ML-DFT-r2SCAN predicts that the Sn–Li exchange defect in SnLiF3 (#160) (charge: 0) has a total energy change on exchanging the positions of two nearby atoms of 1.73 eV.
ML-DFT-r2SCAN gives Al and Fe on each other's sites in Fe3Al10 (P63/mmc) (charge: 0) a total energy change on exchanging the positions of two nearby atoms of 1.35 eV.
ML-DFT-r2SCAN gives Al and La on each other's sites in La3Al5O12 (Ia-3d) (charge: 0) a total energy change on exchanging the positions of two nearby atoms of 4.18 eV.
ML-DFT-r2SCAN predicts that the Au–Mg exchange defect in AuMg11Y (#12) (charge: 0) has a total energy change on exchanging the positions of two nearby atoms of 0.34 eV.
ML-DFT-r2SCAN gives the ruthenium–vanadium anti-site defect pair in RuV (#221) (charge: 0) a total energy change on exchanging the positions of two nearby atoms of 0.74 eV.
ML-r²SCAN+rVV10 predicts that the Al–S exchange defect in AlS (#187) (charge: 0) has a total energy change on exchanging the positions of two nearby atoms of 5.67 eV.
ML-DFT-r2SCAN predicts that the Sc–Bi exchange defect in BiSc3HfO8 (#111) (charge: 0) has a total energy change on exchanging the positions of two nearby atoms of 0.38 eV.
ML-DFT-r2SCAN gives the Zn–Mg exchange defect in Zn2Mg (#194) (charge: 0) a total energy change on exchanging the positions of two nearby atoms of 1.03 eV.